Machine-learning estimates, not calculations

P42/mnm TaO2(110) on Pnma Ni2Si(100); ML-predicted r²SCAN+rVV10; work of separation 1.9 J/m²
Pm-3m ScF3(100) on P-4m2 InGaAs2(100) [zincblende (110)]; ML-predicted r²SCAN+rVV10; work of separation 0.6 J/m²
orthorhombic BaMgF$_4$(010) with a tetragonal W$_2$B(001) overlayer; ML-predicted r²SCAN+rVV10 (remark: this method failed a lab check: work of separation); work of separation 0.6 J/m²
orthorhombic YGe(001) with a cubic TiN(100) overlayer; ML-predicted r²SCAN+rVV10; work of separation 1.2 J/m²
cubic Ca$_3$PN(100) with a cubic TaN(100) overlayer; ML-predicted r²SCAN+rVV10 (remark: this method failed a lab check: work of separation); work of separation 1.6 J/m²
cubic Au(110) with a tetragonal CuAu(110) overlayer; ML-predicted r²SCAN+rVV10; work of separation 2.6 J/m²
W(110) [Im$\bar{3}$m] with a cubic YPt$_2$(100) overlayer; ML-predicted r²SCAN+rVV10; work of separation 4.2 J/m²
tetragonal CuAl$_2$(110) with a trigonal Sc$_2$C(0001) overlayer; ML-predicted r²SCAN+rVV10; work of separation 2.8 J/m²
cubic RuAl(100) with a cubic SmRh(111) overlayer; ML-predicted r²SCAN+rVV10; work of separation 4.5 J/m²
Pt(001) on Si-terminated W$_5$Si$_3$(110); ML-predicted r²SCAN+rVV10 (remark: this method has passed no lab check, and failed one on pairs that react); work of separation 4.4 J/m²
cubic AlP(110) with a cubic LaAlO$_3$(110) overlayer; ML-predicted r²SCAN+rVV10; work of separation 2.2 J/m²
rhombohedral La$_4$Ti$_3$O$_{12}$(10$\bar{1}$4) with a cubic YbIn(110) overlayer; ML-predicted r²SCAN+rVV10 (remark: this method failed a lab check: work of separation); work of separation 1.5 J/m²